ML-r²SCAN+rVV10 predicts that ML BiOCl in contact with 1T-TaS$_{2}$ has a work of separation without relaxation of 0.23 J/m^2.
ML-r²SCAN+rVV10 predicts that ML GaTe in contact with Ta(111) has a work of separation without relaxation of 4.33 J/m^2.
ML-r²SCAN+rVV10 predicts that ML α-In$_{2}$Se$_{3}$ (tetrahedral In down) in contact with Cu(110) has a work of separation without relaxation of 0.92 J/m^2.
ML-r²SCAN+rVV10 gives ML ZrSe$_{3}$ in contact with ZrTe$_{2}$ a work of separation without relaxation of 0.28 J/m^2.